Properties predicted by machine learning (not first-principles results):

Within ML-r2SCAN, RuSnSi2As5 in P-1 is found to have an electrical resistivity at 300 K of 88 μΩ cm.
Within ML-r2SCAN, CsY15Fe4As6P10 in Imm2, #44 is found to have an electrical resistivity at 300 K of 89 μΩ cm.
Ca2YRh in Amm2, #38 was studied in ML-r2SCAN, where its electrical resistivity at 300 K equals 33 μΩ cm.
Within ML-r2SCAN, Fe2CoPdN in P4/mmm, #123 is found to have an electrical resistivity at 300 K of 25 μΩ cm.
Within ML-r2SCAN, AlC in C2/m, #12 is found to have an electrical resistivity at 300 K of 15 μΩ cm.
BiSn4 in Ccce, #68 was studied in ML-PBEsol with spin–orbit coupling, where its electrical resistivity at 300 K equals 36 μΩ cm.
Zr3W2C4 in P-3m1, #164 was studied in ML-PBEsol with spin–orbit coupling, where its electrical resistivity at 300 K equals 36 μΩ cm.
Sr2Al3Cu8Ni5As in Amm2, #38 was studied in ML-r2SCAN, where its electrical resistivity at 300 K equals 19 μΩ cm.